Estimates for ideal, clean interfaces

When R-3m PtCoO2(0001) on R-3c Ni3C(01-12) is calculated with ML-r²SCAN+rVV10, the work of interfacial separation is 5.35 J/m^2. We ran ML-r²SCAN+rVV10 on a film of fluorite-type PtIn2(111) on orthorhombic TlF3(101) (remark: this method failed a lab check: work of separation) and found that its work of interfacial separation is 2.64 J/m^2. We ran ML-r²SCAN+rVV10 on a film of L21 Co2MnAl(100) on tetragonal AlInAs2(100) [zincblende (110)] (remark: this method failed a lab check: work of separation) and found that its work of interfacial separation is 2.42 J/m^2. We ran ML-r²SCAN+rVV10 on a film of hexagonal Hf5Si3(10-10) on cubic Rb2S(110) (remark: this method failed a lab check: work of separation) and found that its work of interfacial separation is 1.22 J/m^2.